Approximate values from a learned model for real and hypothetical materials (not simulated directly):

Sc6GaGe2PdAu2 in P21/m | ML-DFT (r2SCAN) | −ε1/ε2 at 633 nm: 0.0
P63mc CdS(10-10) on Pnnm CaBr2(100) | ML-r2SCAN+rVV10 with HSE06 band edges | conduction band offset Ec(CdS) − Ec(CaBr2): -2.7 eV
FrLi2BS3 in Pmmn | ML-hybrid DFT (HSE06) | estimated band gap in the presence of spin-orbit coupling: 3.9 eV
Ba5Ta2Ge4Ir in Cmcm | ML-DFT (r2SCAN) | Re(ε) at 633 nm: 6